These calculated values have been blurred a little, so none is exact

m-HfO2, one Ti atom in place of a host Hf atom adjacent to substitutional Lu on the Hf site by approximate HSE06 => charge-conserving binding energy for Lu_Hf(-1) + Ti_Hf(0) → Lu_Hf–Ti_Hf(-1) 0.05 eV